Estimates for ideal, clean interfaces

Task: estimate the ML-predicted r2SCAN+rVV10 result for BiInO<sub>3</sub> (100) deposited on NaErS<sub>2</sub> (10-14).
Answer: work of separation 1 J/m²

Q: What does ML-predicted r2SCAN+rVV10 give for HfSi<sub>2</sub> (001) deposited on Te<sub>2</sub>SO<sub>7</sub> (110) (remark: this method failed a lab check: work of separation)?
A: The work of separation is 1.5 J/m².